rhombohedral KYS2(10-11) on a tetragonal TmOI(001) substrate by ML-r2SCAN+rVV10 → interface dipole -0.15 eV
rhombohedral ZrCl2(0001) on an orthorhombic Bi2TeO6(110) substrate by ML-r2SCAN+rVV10 → interface dipole -0.82 eV